Machine-learning estimates, not calculations

P63/mmc PdTe(0001) on P63/mmc GaS(0001) by surrogate r2SCAN+rVV10 (remark: this method failed a lab check: work of separation) => work of separation (WoS) 0.56 J m-2
film of molybdenum monocarbide (11-20) [P-6m2] on dicalcium silicate (010) [Pnma] by surrogate r2SCAN+rVV10 (remark: this method failed a lab check: work of separation) => work of separation (WoS) 1.68 J m-2
Fm-3m TaN(100) on P42/mnm MoO2(100) by surrogate r2SCAN+rVV10 => work of separation (WoS) 2.2 J m-2
film of Ge4As2Te7(0001) [R-3m] on tin selenide (100) [Pnma] by surrogate r2SCAN+rVV10 => work of separation (WoS) 0.33 J m-2
Ti(0001) on YF3(111) (β-YF3 structure) by surrogate r2SCAN+rVV10 (remark: this method failed a lab check: a work of adhesion's change between two substrates) => interfacial cleavage energy 1.34 J m-2
film of NbRh3(100) [Pm-3m] on SrGa4(112) [I4/mmm] by surrogate r2SCAN+rVV10 => work of separation (WoS) 3.63 J m-2
film of HoTl(111) [Pm-3m] on aluminum(111) [Fm-3m] by surrogate r2SCAN+rVV10 => work of separation (WoS) 1.88 J m-2
film of nickel antimonide (10-11) [P63/mmc] on Pd7Se2(001) [P21/c] by surrogate r2SCAN+rVV10 => work of separation (WoS) 2.59 J m-2
Rh(111) on N-ended Ti3AlN(001) (antiperovskite structure) by surrogate r2SCAN+rVV10 (remark: this method has passed no lab check, and failed one on pairs that react) => interfacial cleavage energy 4.5 J m-2
film of LaRu2(111) [Fd-3m] on dinickel boride (110) [I4/mcm] by surrogate r2SCAN+rVV10 => work of separation (WoS) 3.25 J m-2
film of lutetium(0001) [P63/mmc] on CoPt(101) [P4/mmm] by surrogate r2SCAN+rVV10 => work of separation (WoS) 4.29 J m-2
molybdenum(110) on rock salt-structured potassium bromide (001) by surrogate r2SCAN+rVV10 (remark: this method failed a lab check: a work of adhesion's change between two substrates) => interfacial cleavage energy 0.52 J m-2
Pnma NiGe(001) on P-3m1 Pr2O2Se(0001) by surrogate r2SCAN+rVV10 (remark: this method failed a lab check: work of separation) => work of separation (WoS) 1.07 J m-2
film of phosphorus pentoxide (100) [Pnma] on lead sulfide (110) [Fm-3m] by surrogate r2SCAN+rVV10 => work of separation (WoS) 0.21 J m-2
film of barium hexafluorotitanate (01-12) [R-3m] on silica(001) [P41212] by surrogate r2SCAN+rVV10 => work of separation (WoS) 2 J m-2
film of iridium(111) [Fm-3m] on distrontium silicide (010) [Pnma] by surrogate r2SCAN+rVV10 (remark: this method failed a lab check: work of separation) => work of separation (WoS) 3.37 J m-2
film of YMg(111) [Pm-3m] on nickel disilicide (110) [Fm-3m] by surrogate r2SCAN+rVV10 => work of separation (WoS) 2.42 J m-2
film of silver bromide (100) [Fm-3m] on rubidium azide (001) [I4/mcm] by surrogate r2SCAN+rVV10 => work of separation (WoS) 0.23 J m-2
film of zinc oxide (10-10) [P63mc] on vanadium pentoxide (001) [P21/m] by surrogate r2SCAN+rVV10 => work of separation (WoS) 0.38 J m-2
film of hafnium monosilicide (001) [Pnma] on tantalum pentoxide (110) [C2/c] by surrogate r2SCAN+rVV10 (remark: this method failed a lab check: work of separation) => work of separation (WoS) 1.61 J m-2
film of cobalt monosilicide (110) [P213] on iron rhodium (110) [Pm-3m] by surrogate r2SCAN+rVV10 => work of separation (WoS) 3.76 J m-2
film of praseodymium oxysulfide (01-11) [P-3m1] on Sr3Ti2O7(001) [I4/mmm] by surrogate r2SCAN+rVV10 => work of separation (WoS) 0.96 J m-2
film of boron phosphide (100) [F-43m] on aluminum carbide (0001) [R-3m] by surrogate r2SCAN+rVV10 => work of separation (WoS) 2.03 J m-2
Fm-3m ScSb(100) on P4/nmm ZrS(001) by surrogate r2SCAN+rVV10 => work of separation (WoS) 0.45 J m-2
film of Nb5N6(10-12) [P63/mcm] on calcium orthogermanate (100) [Pnma] by surrogate r2SCAN+rVV10 (remark: this method failed a lab check: work of separation) => work of separation (WoS) 1.45 J m-2
film of magnesium chloride (0001) [P-3m1] on yttrium platinum antimonide (110) [F-43m] by surrogate r2SCAN+rVV10 => work of separation (WoS) 0.32 J m-2
Ce(001) on PbO(001) (litharge structure) by surrogate r2SCAN+rVV10 (remark: this method failed a lab check: a work of adhesion's change between two substrates) => interfacial cleavage energy 0.69 J m-2
Im-3m Mo(100) on P63mc BeO(10-10) by surrogate r2SCAN+rVV10 (remark: this method failed a lab check: work of separation) => work of separation (WoS) 1.37 J m-2
RuAl(110) on InTaO4(010) (wolframite structure) by surrogate r2SCAN+rVV10 (remark: this method failed a lab check: a work of adhesion's change between two substrates) => interfacial cleavage energy 1.96 J m-2
film of Zr3AlN(001) [Cmcm] on IrGe4(10-11) [P3121] by surrogate r2SCAN+rVV10 => work of separation (WoS) 2.96 J m-2
film of NbPd3(101) [I4/mmm] on barium germanate (001) [P212121] by surrogate r2SCAN+rVV10 (remark: this method failed a lab check: work of separation) => work of separation (WoS) 1.88 J m-2
film of YPd3(111) [Pm-3m] on holmium arsenide (100) [Fm-3m] by surrogate r2SCAN+rVV10 => work of separation (WoS) 2 J m-2